Output of a DFT surrogate for real and hypothetical materials (not simulated directly):

[ML-r2SCAN+rVV10 with HSE06 band edges] As2Te3 in C2/m, Sb on Te's site, in the growth that favours it most (remark: further charges may be stable): defect formation enthalpy with the Fermi energy at midgap = 0.59 eV
[ML-r2SCAN with HSE06 band edges] Ba2F2O9Ti4 in C2/m, substitutional niobium on the titanium site (Nb_Ti), optimal growth conditions for forming the defect (remark: further charges may be stable): defect formation enthalpy with the Fermi energy at midgap = -0.84 eV
[ML-r2SCAN with HSE06 band edges] CaAlSiO4F in C2/c, Ca vacancy, in the growth that favours it most (remark: further charges may be stable): defect formation enthalpy with the Fermi energy at midgap = 0.24 eV
[ML-r2SCAN+rVV10 with HSE06 band edges] AlAs8B7 in F-43m, substitutional titanium on the aluminum site (Ti_Al), optimal growth conditions for forming the defect (remark: further charges may be stable): defect formation enthalpy with the Fermi energy at midgap = 2.10 eV